ML-r2SCAN+rVV10 gives LiCd2GaSe4 (I-42m) an effective mass of electrons of 0.17 m_0.
ML-r2SCAN+rVV10 predicts that Rb2TlKCl4 (P2/m) has an effective mass of electrons of 0.7 m_0.
ML-DFT (r2SCAN) predicts that Li3MgV3Se6S (P21) has an effective mass of electrons of 6 m_0.
ML-r2SCAN+U gives Zn2NiVO6 (C2/c) an effective mass of electrons of 3 m_0.
ML-r2SCAN+rVV10 gives C31H41ClCuN5O (P1) an effective mass of electrons of 10 m_0.
ML-r2SCAN+rVV10 predicts that Cs2SiTe2S (C2/c) has an effective mass of electrons of 1.1 m_0.
ML-r2SCAN+rVV10 predicts that Ba2MgTiSe5 (P1) has an effective mass of electrons of 1.4 m_0.
ML-DFT (r2SCAN) predicts that RbIrIO6 (I-4) has an effective mass of electrons of 6 m_0.
ML-r2SCAN+rVV10 gives YInOSe2 (P4/nmm) an effective mass of electrons of 0.3 m_0.
ML-DFT (r2SCAN) gives CaEu2Gd4Y2Te12 (F-43m) an effective mass of electrons of 0.6 m_0.
ML-DFT (r2SCAN) gives Cs2MgGe2O6 (Pccm) an effective mass of electrons of 0.4 m_0.
ML-DFT (r2SCAN) predicts that CuHC5O4 (C2/m) has an effective mass of electrons of 5 m_0.
ML-r2SCAN+U predicts that Ag2PtF8 (C2/m) has an effective mass of electrons of 3 m_0.
ML-r2SCAN+U predicts that Fe2W2MoO12 (P21/c) has an effective mass of electrons of 15 m_0.
ML-r2SCAN+rVV10 gives SrZrCl6 (C2/c) an effective mass of electrons of 4 m_0.
ML-r2SCAN+rVV10 gives Ga2Si4O11 (P1) an effective mass of electrons of 0.5 m_0.